Output of a DFT surrogate for possibly hypothetical materials (not calculations):

compound & space group & system & theory & remark & result \\
\hline
triclinic H9Hg8I3O2W & P-1, #2 & - & ML-r2SCAN+rVV10 & - & mean electron mass 0.50 electron masses \\
film of V(110) on Mo-terminated SrMoO3(001) & - & - & ML-r2SCAN+rVV10 & this method failed a lab check & work of separation 3.76 J/m² \\
W(110) [Im-3m] deposited on cubic MgAu(110), coincidence cell 3 & - & - & ML-r2SCAN+rVV10 & this method failed a lab check & work of separation 3.10 J/m² \\
ScCu2Au & P4/mmm & - & ML-r2SCAN & - & plasma frequency 5.17 eV \\
trigonal C14H12Cl2N2Pb & P-3m1, #164 & - & ML-r2SCAN+rVV10 & - & mean electron mass 2.9 electron masses \\
Nb2AlFe3O10 & Imm2 & Nb and Al on each other's sites, charge: 0 & ML-r2SCAN & - & energy to exchange two nearby atoms 0.18 eV \\
tetragonal Al2PSb & I-42d, #122 & (P_Sb + Sb_P) defect complex, charge: 0 & ML-r2SCAN+rVV10 & - & energy to exchange two nearby atoms 0.01 eV \\
tetragonal O4SbSc & I4_1md, #109 & - & ML-r2SCAN & - & shear modulus 97 GPa \\